* monoclinic MgBeO2 in No. 5, sulfur substitutional on beryllium: ML-r2SCAN with HSE06 band edges (remark: further charges may be stable) transition level above valence band (+1/0) 2.3 eV
* Sr-terminated orthorhombic perovskite-type SrSnO3(010) with an Os(0001) overlayer: ML-r2SCAN+rVV10 with HSE06 band edges electron barrier 0.5 eV
* monoclinic Ir2SiO7 (101) surface in No. 3: ML-r²SCAN work function 6.7 eV
* tetragonal ZnWNF5 in No. 75: ML-r²SCAN energy of formation -2.3 eV/atom